# Properties predicted by machine learning for possibly hypothetical materials

Within ML-r²SCAN shifted to the HSE06 gap, orthorhombic CaO7Si2Ti (Cmcm) is found to have an efficiency of an ideal solar cell 0.5 μm thick by direct absorption of 0.0 %.

Within ML-DFT (r2SCAN), orthorhombic K2Ba5Nb8O26 (potassium barium niobium oxide) (Immm) is found to have a strongest infrared line of 147 cm-1.

tetragonal Mn2FeNbN (manganese iron niobium nitride) (P4/mmm) was studied in ML-DFT (r2SCAN), where its states at the Fermi level equals 0.427 per eV per atom.

Within ML-DFT (r2SCAN), NiRu2Ir9 (P4/mmm) is found to have a daylight through a 10 nm film of 8.45 %.

Within ML-r²SCAN+rVV10 with HSE06 band edges, In on Sn's site in SnS2 (P63mc) (remark: further charges may be stable) is found to have a transition level below conduction band (0/-1) of 1.52 eV.

cubic NiRhPtSn intermetallic (F-43m) was studied in ML-DFT (r2SCAN), where its spin polarisation at Fermi level equals -47 %.

Within ML-DFT (r2SCAN), orthorhombic Ti3GaRh2 intermetallic (Cmmm) is found to have a mean interband ε2 from 800 to 2500 nm of 41.3.

Within ML-r²SCAN+rVV10, monoclinic Eu31GeIn32O (Pm) is found to have a cohesive energy of 3.18 eV/atom.

Within ML-r²SCAN+rVV10, a tetragonal AgYTe2(100)/hexagonal CdS(10-10) stack is found to have an interface dipole of 0.20 eV.

a hexagonal WB2(10-12)/W(100) (Im-3m) stack was studied in ML-r²SCAN+rVV10, where its contact potential equals 0.44 eV.

Within ML-DFT (r2SCAN), tetragonal Pt2AgAu3 intermetallic (P4/mmm) is found to have an absorption of a small sphere in water (700 to 1350 nm) of 4.29 μm²/μm³.

rhombohedral Ca6OsRh2Pd intermetallic (R3) was studied in ML-DFT (r2SCAN), where its absorption of a small sphere in water (400 to 700 nm) equals 23.5 μm²/μm³.

orthorhombic Mg3Hf2Zr2 intermetallic (Cmmm) was studied in ML-DFT (r2SCAN), where its cohesive energy with spin-orbit coupling equals 4.04 eV/atom.

Within ML-r²SCAN+U, SrMgVF7 (P21/c) is found to have a minimum lattice thermal conductivity of 1.13 W/(m K).

Within ML-DFT (r2SCAN), tetragonal Pt2CoLiN (platinum cobalt lithium nitride) (P4/mmm) is found to have a permittivity at 633 nm (ε2) of 18.2.

orthorhombic N5NbSSr2 (Cmc21) was studied in ML-DFT (r2SCAN), where its hole mass (along c) equals 2.20 m_e.